Estimates, from a fitted model

For each compound: ML-estimated forbidden gap [eV]; ML-estimated Debye temperature [K]; ML-estimated enthalpy of formation [eV/atom]; ML-estimated thermal conductivity [W/(m K)]; ML-estimated volume per atom [Å³]
Ba₃SnAs₂S₈, 1.86 222 -1.26 0.68 26.9
Dy₃Eu₃TiO₁₁, 3.25 412 -3.68 2.68 13.42
Cs₂Cd₀.₈₃Hg₅.₁₇S₇, 1.76 152 -0.58 0.460 27.6
CsTi₂H₇, 2.25 321 -0.32 2.50 12.48
YZnOSe, 2.79 285 -2.34 2.87 17.97
KAu, 1.78 147 -0.26 4.94 30.5
Na₃Te₂HO₈, 3.53 357 -1.52 2.34 12.68
In₁.₇₉Zn₀.₂₁O₃, 3.53 418 -1.90 7.5 12.77
Cu0.45Ag0.425Cs0.075InTe2, 0.91 170 -0.35 1.18 31.5
Cmc2₁ CrI₁.₉₈Br₀.₀₂, 2.45 131 -0.59 0.98 33.8
Ca₃Ti₃Cr₂ZnSe₁₃, 0.60 249 -1.31 0.73 22.7
Zn0.925Ni0.075S, 2.96 329 -0.96 5.2 19.49
K₂.₉₉Rb₀.₀₁CO₃F, 6.14 319 -2.20 1.14 16.36
Rb₄RuO₄, 0.98 211 -1.48 1.30 21.0
CsPb₀.₁₅Sn₀.₈₅I₃, 1.27 117 -1.03 0.336 45.9
Rb2Hg2PtI4Cl4, 2.26 112 -0.96 0.316 34.0